Surrogate-model predictions

{"formula": "silicon", "case": "K_i interstitial beside Pd in place of one Si atom", "xc": "ML-predicted HSE06", "binding energy (positive if they attract) (Pd_Si(-1) + K_i(+1) → Pd_Si–K_i(0)) [eV]": 0.61}
{"formula": "zinc-blende InP", "case": "single F atom replacing P adjacent to the W-on-In substitution", "xc": "ML-estimated HSE06", "binding energy (attraction positive) for F_P(0) + W_In(0) → F_P–W_In(0) [eV]": 1.12}
{"formula": "zinc-blende SiGe", "case": "nearest-neighbor pair of a F interstitial and O at a Ge site, an ordered alloy", "xc": "surrogate HSE06", "binding energy (positive if they attract) (Fermi level at the conduction band's bottom) [eV]": 1.37}
{"formula": "wurtzite GaN", "sg": "P63mc", "case": "Sn on the Ga sublattice and a single Mo atom replacing Ga on neighbouring sites", "xc": "surrogate HSE06", "fixed-charge binding energy for Mo_Ga(+2) + Sn_Ga(+1) → Mo_Ga–Sn_Ga(+3) [eV]": -0.86}